Approximate values from a learned model for materials that may not exist (not calculations):

amorphous Fe82Ba11Zr7 / ML-DFT-r2SCAN (remark: a learned potential made the glass) / energy of formation ΔE_f: 0.2 eV atom⁻¹
a-Lu0.6P0.4O1.9 deposited on GaN / ML-r2SCAN with hybrid band edges (remark: a learned potential made the glass; this method failed a lab check) / electron tunneling barrier: 3.1 eV
YCu2/4H-SiC (0001) metal-semiconductor junction / ML-r2SCAN with HSE06 band edges (remark: this method failed a lab check) / electron barrier height: 1.3 eV
Sr4As2O (I4/mmm, tetragonal) / ML-DFT-r2SCAN / static ε_r: 32